This document contains no calculations or measurements, only machine-learned estimates of what each named method would give. Some random noise has been added.

The ML-predicted r2SCAN data give the interfacial segregation energy (energy at the preferred interface site, taking the semiconductor interior as zero) for interstitial S at the interface between TaB2 and Si(001) (remark: an idealized interface) as -3.4 eV.
ML-predicted r2SCAN | Bi substituting for Si placed at the TaIr3-on-Si(001) interface (remark: an idealized interface) | interfacial segregation energy | -0.8 eV
ML-predicted r2SCAN segregation energy per dopant atom for a single Zn interstitial at the junction of amorphous Ta0.7Ga0.3O2.2 and Si(001) (remark: an idealized interface; a learned potential made the glass): -1.2 eV.
The predicted segregation energy per dopant atom for the Zn_i defect where WSi2 meets Si(001) (remark: an idealized interface), using ML-predicted r2SCAN, is -2.27 eV.
Checked the ML-predicted r2SCAN dopant segregation energy (positive if the dopant prefers the semiconductor interior to every interface site) for an interface between Nb (bcc) and Si(110) containing Se on the Si sublattice (remark: an idealized interface) and got about -2.6 eV.
ML-predicted r2SCAN puts the segregation energy (negative when the best interface site is more stable than a site inside the semiconductor) for the Sb_Si substitutional defect at the junction of amorphous Mg0.8Al0.2O1.1 and Si(001) (remark: an idealized interface; a learned potential made the glass) at 0.0 eV.
Entry for an extra B atom between lattice sites in the interfacial region of amorphous Y2Zr2O7/Si3Ge(001) (remark: an idealized interface; a learned potential made the glass): ML-predicted r2SCAN dopant segregation energy (positive if the dopant prefers the semiconductor interior to every interface site) = -3.6 eV.
The ML-predicted r2SCAN result for the segregation energy (minimum dopant energy over interface sites minus its energy within the semiconductor) of the Ga_Si substitutional defect at the amorphous Si0.7Ge0.3O2/Si(001) interface (remark: an idealized interface; a learned potential made the glass) is -1.1 eV.
For an interstitial Cl atom at the boundary between Ge(001) and a film of amorphous Tm0.9Zn0.1O1.45 (remark: an idealized interface; a learned potential made the glass), we find the ML-predicted r2SCAN dopant segregation energy (best interface site relative to the semiconductor interior, negative if the interface is preferred) to be -1.4 eV.
The ML-predicted r2SCAN prediction for the segregation energy (negative when the best interface site is more stable than a site inside the semiconductor) of a substitutional S atom at the boundary between Si(001) and a film of Y2C (relaxed from COD 1531888) (remark: an idealized interface) is -4.8 eV.
In the case of a substitutional C atom at the plane of contact between WB and Si(110) (remark: an idealized interface), the dopant segregation energy (best interface site relative to the semiconductor interior, negative if the interface is preferred) from ML-predicted r2SCAN is -0.4 eV.
For the F interstitial located at the Si(001)/TiAl3 boundary (remark: an idealized interface), we find the ML-predicted r2SCAN segregation energy (energy change on moving the dopant from inside the semiconductor to its most stable interface site) to be about -0.89 eV.
Applied to the Bi-on-Si substitution at the LaCu2/SiGe(001) interface (remark: an idealized interface), ML-predicted r2SCAN gives the segregation energy (best interface site versus semiconductor bulk, negative values favour pile-up) as -1.7 eV.
The ML-predicted r2SCAN number for the segregation energy (minimum dopant energy over interface sites minus its energy within the semiconductor) of P occupying one Si site in the interfacial region of NiGe/Si(001) (remark: an idealized interface) is -1.3 eV.
For Be on a host lattice site placed at the ScCu (relaxed from COD 1523972)-on-Si(001) interface (remark: an idealized interface), the segregation energy (negative when the best interface site is more stable than a site inside the semiconductor) at the ML-predicted r2SCAN level of theory is -2.5 eV.
Turning to one Be atom in place of a host Si atom in the interfacial region of RhSi/Si(110) (remark: an idealized interface), the ML-predicted r2SCAN segregation energy (energy change on moving the dopant from inside the semiconductor to its most stable interface site) amounts to -2.48 eV.
If you need the segregation energy (minimum dopant energy over interface sites minus its energy within the semiconductor) for HfGe (FeB type) on Si(111) with interstitial S at the interface (remark: an idealized interface), ML-predicted r2SCAN gives -2.2 eV.
